Estimates from a network trained on simulations (not calculations).

According to ML-r²SCAN+rVV10, amorphous SiC0.081N0.081 (2.309 g/cc) (remark: a learned potential made the glass) has a Young's modulus of 124 GPa. At the ML-r²SCAN+rVV10 level, amorphous GeSbPSe (atomic ratio Ge:Sb:P:Se = 9:32:29:30) (remark: a learned potential made the glass) shows a Young's modulus of 27.2 GPa.